Estimates, from a fitted model

Table. ML-estimated Debye temperature [K].
niobium iron chloride NbFe₄Cl₁₂ = 198
I4/mcm Ge5Pd = 310
CeFe₁₁Mo intermetallic = 362
palladium chromium boride Pd₀.₈₄Cr₀.₁₆B₂ = 551
Tl₂Pd₃ intermetallic = 198
BaNi₂ intermetallic = 177
HfF2 = 313
iridium iron phosphide IrFeP = 323
Sr2Cr2Ni(TiO)2 = 341
SrFe5As3 = 302
DyCo₂Ni₄ intermetallic = 370
LiN = 576
Si₃PdAu = 315
LaNi₄Cd intermetallic = 297
Mn₃SiAu = 329
Sr2CdSb2 = 211
LaNi₉Sn₄ intermetallic = 301
PdSiS = 398
Ba₀.₀₂Eu₀.₉₈ intermetallic = 117
ErRh₃Pd₂ intermetallic = 303
thallium cobalt telluride Tl₂CoTe₂ = 128
YZrTiVI = 249
zirconium iron oxide Zr₂Fe₂O₇ = 562
SrNiGe3 = 321